# Output of a DFT surrogate for materials that may not exist

## Mg3Rh6In in P21/m, (110) surface
ML-RPBE results
adsorption energy of OH by RPBE: -0.45 eV

## (111)-oriented cubic copper cobalt chromium sulfide CuCoCr4S8 surface in #216
ML-RPBE results
adsorption energy of H by RPBE: -0.15 eV

## (110)-oriented chalcopyrite MgSnP2 surface
ML-RPBE results
adsorption energy of CH3 by RPBE: 0.38 eV

## (101)-oriented triclinic intermetallic In5Ga7 surface in #1
an ML model of the study of adsorption in HSE06 (starting from r2SCAN's structures) results
adsorption energy of H by HSE06: 0.28 eV